In place of calculations or measurements, all entries below give a machine-learned model's estimate of what the named method would yield. Some random noise has been added.

For a system consisting of Ca occupying one Ge site as a nearest neighbour of interstitial Ta in germanium, the estimated HSE06 neutral complex binding energy is 1.9 eV.
The neutral-state binding energy obtained with estimated HSE06 for substitutional Zr on the Ge site paired with substitutional Ag on the Ge site at nearest-neighbour distance in SiGe is 1.0 eV.
The estimated HSE06 result for the vacancy-dopant cluster binding energy (amount by which the neutral cluster lies below all its isolated neutral parts) of a single Al3InV defect in silicon is about 5.5 eV.
Density functional theory with estimated HSE06 puts the neutral binding energy (referenced to the two isolated neutral defects, positive if pairing is favoured) for the first-neighbour pair formed by the Na_Si substitutional defect and an extra Cu atom between lattice sites in silicon at about 2.35 eV.
This section concerns Na occupying one Si site paired with Zn substituting for Ge at nearest-neighbour distance in SiGe (F-43m), whose complex binding energy (sum of the two neutral formation energies minus that of the neutral pair) in estimated HSE06 is about 1.5 eV.
For interstitial B next to In substituting for Si in SiGe, ordered as zinc blende (the real alloy is random), the complex binding energy (sum of the two neutral formation energies minus that of the neutral pair) expected from estimated HSE06 is about 1.2 eV.
This section concerns the W_i defect and Ag substituting for Si side by side in SiGe (F-43m) (remark: all defects neutral), whose binding energy in estimated HSE06 is 1.7 eV.
Result for a complex of the S_Ge substitutional defect and the Au_i defect at nearest-neighbour separation in Ge (Fd-3m), estimated HSE06 level, pair dissociation energy (energy needed to split the neutral pair into isolated neutral defects): about 1.83 eV.
The short answer is that the estimated HSE06 binding energy (drop in energy from two distant neutral defects to one neutral pair) for a defect pair in Si (Fd-3m) with the Sn-on-Si substitution next to a substitutional Li atom is 1.3 eV.
Within estimated HSE06, the defect binding energy (pair and separate parts all uncharged, positive means bound) for SiGe (F-43m) with Sc at a site normally held by Si sitting right next to the Li_Si substitutional defect comes to 2.0 eV.
According to estimated HSE06, the interstitial trapping energy (energy before capture minus energy after, neutral charge states throughout) for the complex formed when the Pt_i defect joins a single AlV defect in silicon equals 4.58 eV.
Q: What is the estimated HSE06 interstitial-to-cluster binding energy for Ni at an interstitial site attached to the Zn2V cluster in silicon (remark: all defects neutral)? A: 1.9 eV.
In this work, the capture energy (drop in energy on adding one neutral interstitial to the neutral cluster) for the Ti interstitial held at a dopant-vacancy complex of composition SiV in germanium at the estimated HSE06 level is 3.50 eV.
Within the estimated HSE06 approximation, the pair binding energy for a substitutional Re atom and Cl at an interstitial site on neighbouring sites in Si (Fd-3m) (remark: all defects neutral) takes the value 1.6 eV.
